Q: What does ML-HSE06 + spin-orbit coupling give for the HgZnS (Hg fraction 0.5)/Si heterojunction grown on Si0.75Ge0.25(001) (remark: this method failed a lab check)?
A: The conduction band offset E_c(Si) − E_c(Hg0.5Zn0.5S) is 0.33 eV.

Q: What does ML-r2SCAN meta-GGA give for cubic antiperovskite Ca3PN?
A: The static ε_r is 41.4.

Task: estimate the ML-r2SCAN with HSE06 band edges result for interstitial Hf in HfTi7O16 (space group Immm) (in the growth that favours it most) (remark: further charges may be stable).
Answer: defect formation energy E^f for a mid-gap Fermi level -2.25 eV

Q: What does ML-HSE06 hybrid DFT give for NaOH·H2O (space group C2/m)?
A: The estimated bandgap is 6.07 eV.

Q: What does ML-r2SCAN meta-GGA give for Nb4PdP3(10-12) (space group P63/mmc)?
A: The E_vac − E_F is 4.01 eV.

Q: What does ML-BEEF-vdW give for Hf6Ti4Mn14W21O20 (space group P4/mmm)?
A: The shear modulus is 136 GPa.

Q: What does ML-r2SCAN+rVV10 give for PbF2(101) (space group Pnma)?
A: The VBM depth below vacuum is 6.98 eV.

Q: What does ML-r2SCAN+rVV10 give for Sn(100) on an orthorhombic perovskite-type NaTaO3(001) substrate (remark: this method failed a lab check)?
A: The W_sep is 0.53 J m⁻².

Q: What does an ML model of a dielectric-dependent hybrid + spin-orbit coupling give for the LaSc0.5In0.5O3/Ba0.5Pb0.5ZrO3 heterojunction grown on K0.5Ag0.5TaO3(001) (remark: this method failed a lab check)?
A: The valence band offset E_v(LaSc0.5In0.5O3) − E_v(Ba0.5Pb0.5ZrO3) is -0.63 eV.

Task: estimate the ML-r2SCAN meta-GGA result for Si and Zn on each other's sites in ZnSi3H2O6 (space group Pca21) (charge: 0).
Answer: formation energy of a close antisite pair 3.13 eV

Q: What does ML-DD-RSH-CAM give for the point defect Fe_Y in SrY2S4 (space group Pnma) (remark: further charges may be stable)?
A: The (0/+) CTL above the VBM is 0.15 eV.

Q: What does ML-r2SCAN meta-GGA give for Co3Al13 (space group P4/mmm)?
A: The formation energy from the elements is -0.25 eV atom⁻¹.

Q: What does ML-HSE06 hybrid DFT give for Ca4N2Se(130) (space group Cmcm) (from the bulk band edges)?
A: The VBM depth below vacuum is 3.56 eV.

Q: What does ML-r2SCAN meta-GGA give for the Pt3La–SiO2 interface (remark: a learned potential made the glass; this method failed a lab check)?
A: The Φ_m,eff is 3.74 eV.

Task: estimate the ML model of the study of adsorption in HSE06 (starting from r2SCAN's structures) result for La11Se8In8(110) (space group P-4).
Answer: H adsorption energy (HSE06) -0.61 eV

Q: What does ML-r2SCAN+rVV10 give for rhombohedral Ba3P2O8(0001) on cubic PbS(100) (remark: this method failed a lab check)?
A: The W_sep is 0.34 J m⁻².

Q: What does ML-r2SCAN meta-GGA give for the (113) surface of W9C (space group Amm2)?
A: The E_vac − E_F is 4.77 eV.

Task: estimate the ML-HSE06 hybrid DFT result for Li8Cu4Te3S9 (space group P3m1).
Answer: estimated bandgap 0.51 eV

Task: estimate the ML-r2SCAN+rVV10 result for amorphous Hf65Al19Ti16 oxide (remark: a learned potential made the glass).
Answer: Young's modulus 149 GPa

Q: What does ML-r2SCAN meta-GGA give for Ba3CaSb2O9 (space group C2/c) (remark: without LO-TO splitting)?
A: The top zone-centre optical mode is 771 1/cm.

Q: What does ML-r2SCAN+rVV10 give for non-crystalline P2O5-Al2O3-ZrO2 (molar ratio 64.8:20.4:14.8) (remark: a learned potential made the glass)?
A: The Young's modulus is 61 GPa.

Q: What does ML-r2SCAN+rVV10 give for amorphous Al84Sr16 oxide (remark: a learned potential made the glass)?
A: The Young's modulus is 119 GPa.

Task: estimate the ML-r2SCAN meta-GGA result for the neutral point defect Vac_Hf in HfTi3Ni2 (space group C2) (in the hafnium-rich limit).
Answer: defect formation energy 3.23 eV

Q: What does ML-r2SCAN meta-GGA give for MgCu5Al2 (space group P4/mmm) (remark: without LO-TO splitting)?
A: The top zone-centre optical mode is 346 1/cm.